Please note that all values here are machine-learned estimates of the indicated method's results, not actual calculations or measurements. Some random noise has been added.

For reference, the estimated HSE06 pair binding energy (energy of the isolated neutral defects minus that of the neutral pair) for Ta at an interstitial site as a nearest neighbour of one Al atom in place of a host Ge atom in SiGe, ordered as zinc blende (the real alloy is random) is 1.4 eV.
The estimated HSE06 number for the total binding energy (neutral cluster relative to all its separate neutral parts, positive if bound) of a dopant-vacancy complex of composition SnBi3V in germanium is about 5.0 eV.
Next is germanium containing the Te-on-Ge substitution and the Ru interstitial as nearest neighbours, where estimated HSE06 puts the binding energy (cost of moving the two defects far apart, all species neutral) at 1.2 eV.
In the case of a complex of Mn at an interstitial site and Ga substituting for Ge at nearest-neighbour separation in SiGe, ordered as zinc blende (the real alloy is random), the pairing energy (isolated neutral defects minus neutral pair, positive if bound) from estimated HSE06 is about 1.29 eV.
The estimated HSE06 value of the stepwise interstitial binding energy for the defect in germanium made by adding Nb at an interstitial site to a complex of one vacancy and three B on adjoining lattice sites (remark: all defects neutral) is 4.90 eV.
Question: For a defect pair in SiGe, ordered as zinc blende (the real alloy is random) with Ru substituting for Si next to a single Bi atom replacing Ge, what is the neutral binding energy (referenced to the two isolated neutral defects, positive if pairing is favoured) in estimated HSE06? Answer: 1.0 eV.
At the estimated HSE06 level, the pairing energy (isolated neutral defects minus neutral pair, positive if bound) for the vanadium interstitial paired with vanadium at an interstitial site at nearest-neighbour distance in SiGe (F-43m) is 1.1 eV.
The short answer is that the estimated HSE06 overall binding energy for a vacancy with one Ga and three Al on neighbouring lattice sites in Si (remark: all defects neutral) is about 5.2 eV.
Applied to the vacancy-dopant cluster Mg3V in silicon with interstitial Ta attached, estimated HSE06 gives the sequential binding energy (energy with which the preformed neutral cluster holds one further neutral interstitial) as about 2.4 eV.
The estimated HSE06 result for the stepwise interstitial binding energy of an extra Au atom between lattice sites trapped by a vacancy decorated with four Bi on adjacent substitutional sites in silicon (remark: all defects neutral) is 1.2 eV.
Here the sequential binding energy (energy with which the preformed neutral cluster holds one further neutral interstitial) for a vacant site bordered by three Al in substitutional positions in germanium after capturing a single Co interstitial is given by estimated HSE06 as about 2.5 eV.
As for the B-on-Ge substitution and an interstitial Nb atom side by side in Ge (Fd-3m) (remark: all defects neutral), the binding energy with estimated HSE06 comes out at about 1.5 eV.
The binding energy (separated minus paired, all defects neutral) that estimated HSE06 assigns to substitutional Co on the Si site and an extra Zr atom between lattice sites on neighbouring sites in SiGe, ordered as zinc blende (the real alloy is random) is 2.4 eV.
Our estimated HSE06 estimate of the trap binding energy (last interstitial only, all species neutral, positive if trapped) for a monovacancy with two Se substituted in its first shell in Si (Fd-3m) with an interstitial Fe atom attached is 2.4 eV.
The defect-pair binding energy (all species neutral, positive for attraction) that estimated HSE06 assigns to a defect pair in SiGe (F-43m) with the Cd_Ge substitutional defect next to an extra Zr atom between lattice sites is 2.2 eV.
The estimated HSE06 prediction for the binding energy (cost of moving the two defects far apart, all species neutral) of interstitial Ni immediately neighbouring a single Al atom replacing Si in Si is about 1.7 eV.
Estimated HSE06 predicts the pair binding energy for interstitial N adjacent to a single C atom replacing Ge in Ge (remark: all defects neutral) to be 1.7 eV.
